A fitted model's guesses for possibly hypothetical materials (not calculations).

At the ML-r2SCAN shifted to the HSE06 gap level, monoclinic cesium molybdenyl iodate (CsMoO3(IO3)) (#14) shows a η_max of an ideal 0.5 μm thick solar cell (direct transitions only) of 0.0 %.

At the ML-r2SCAN level, a neutral Ca vacancy defect (VCa) in monoclinic Ca2BiInO6 (#14) (Ca-rich) shows a defect formation energy without geometry optimisation of 11.2 eV.